Estimates, from a fitted model

# ML-estimated maximum zone-centre phonon frequency [cm⁻¹]; ML-estimated thermal conductivity k [W/(m K)]
SrZr(GeO3)3: 911 2.20
NiMoPS4F: 645 2.96
Cl0.16I1.84O5 [P21/c, monoclinic]: 921 1.23
Cd0.25Fe0.25Hg0.1875In0.17Mn0.0625Se3Zr: 264 1.10
GdCr3(CO3)4: 1536 4.49
Li6BiGa3O9: 775 2.75
Cu1.8Ni0.2O: 616 3.70
CuAs(PSe3)2: 458 1.76
K3MnH5: 1211 2.97
P6Br4O2 [P21/c, monoclinic]: 934 2.10
Pr2Ta2O7Br2: 784 1.72
Na4Zn3Cu6Ge7S22: 439 0.96
Mn(PSe2)2: 440 4.33
Sn2.76Ge0.24N4 [Fd-3m, cubic]: 798 22.3
Ba2FeTeO6: 726 3.96
Cs3Bi1.05Sb0.95Br9 [P-3m1, trigonal]: 208 0.240
MgAs: 302 2.34
BrClH2O3Sr: 2406 1.07
PrSnGe: 200 11.3
BeSnAs2: 548 11.1
F0.12H1.88: 3702 3.31
RbS2: 533 0.88
CrAs3N: 604 5.6
Ho2Mn4Sb4O15: 717 2.26
Dy2Hf2S7: 384 1.03
Sr2P6O11: 1150 2.91
Al0.801Fe0.089B2: 989 63
Co2Ag2WS4O19: 1288 1.69
Sr2Mn2BrF21: 768 0.98
MnZn3Cr6S13: 396 3.66
CaP2O5: 1189 3.62
F6Cl4Se2: 653 1.06